| Formula | Method | Result |
|---|---|---|
| cubic In2O3(110) on top of rhombohedral GaF3(10-14) | ML-r²SCAN+rVV10 with HSE06 band edges | VBO (In2O3 relative to GaF3) 2.7 eV |
| c-BN(110) on top of cubic SnF3(111) | ML-r²SCAN+rVV10 with HSE06 band edges | VBO (BN relative to SnF3) 0.1 eV |
| cubic ScNiSb(100) on top of fluorite CaF2(110) | ML-r²SCAN+rVV10 with HSE06 band edges | VBO (ScNiSb relative to CaF2) 6.7 eV |
| cubic MgAl2O4(110) on top of orthorhombic Sb2Se3(100), coincidence cell 2 | ML-r²SCAN+rVV10 with HSE06 band edges | VBO (MgAl2O4 relative to Sb2Se3) -2.3 eV |
| orthorhombic BaB2Se6(001) on top of monoclinic SrBi2O4(100), coincidence cell 2 | ML-r²SCAN+rVV10 with HSE06 band edges | VBO (BaB2Se6 relative to SrBi2O4) -0.2 eV |
| P42/ncm AuI(001) on I4/mmm Bi2O2Te(103) | ML-r²SCAN+rVV10 with HSE06 band edges | VBO (AuI relative to Bi2O2Te) -0.4 eV |
| monoclinic LaTaO4(100) on top of tetragonal Ba2PbO4(110) | ML-r²SCAN+rVV10 with HSE06 band edges | VBO (LaTaO4 relative to Ba2PbO4) -0.5 eV |
| tetragonal ZrO2(100) on top of half-Heusler YNiSb(110) | ML-r²SCAN+rVV10 with HSE06 band edges | VBO (ZrO2 relative to YNiSb) -4.4 eV |